Values estimated by a neural network (not calculations).

KCuB$_4$As$_2$ (R$\bar{3}$m, rhombohedral) by ML-r²SCAN → predicted band gap 0.2 eV
Imma Ca3GeO(110) on F-43m AlP(110) by ML-r2SCAN+rVV10 with HSE06 band edges → valence offset (film less substrate) 2.0 eV
Cs2Ag2SnS4 (P42/mcm), at 300 K by ML-r2SCAN+rVV10 → isotopically pure lattice thermal conductivity 0.6 W/(m K)
AgRb$_2$O$_4$ (I$\bar{4}$2d, tetragonal) by ML-r2SCAN and HSE06 → electronic permittivity 3.3